These calculated values have been blurred a little, so none is exact

When the N-on-O substitution directly beside Nb on the Zr sublattice in monoclinic ZrO2 (space group P21/c) is calculated with approximate HSE06, the binding energy of the pair in charge state +3 is -0.07 eV.
When the In_Hf-Mg_Hf complex in monoclinic HfO2 is calculated with approximate HSE06, the fixed-charge binding energy for In_Hf(-1) + Mg_Hf(-2) → In_Hf–Mg_Hf(-3) is -0.64 eV.
We ran approximate HSE06 on C replacing an Al atom paired with Si in place of one Al atom in α-Al2O3 and found that its association energy for C_Al(-1) + Si_Al(+1) → C_Al–Si_Al(0) is 0.91 eV.
We ran approximate HSE06 on a complex of a vacant silicon site and interstitial fluorine in 4H-SiC (remark: v_Si–F_i can rearrange into a lower defect; v_Si can rearrange into a lower defect) and found that its fixed-charge binding energy (q = -2) is 2.15 eV.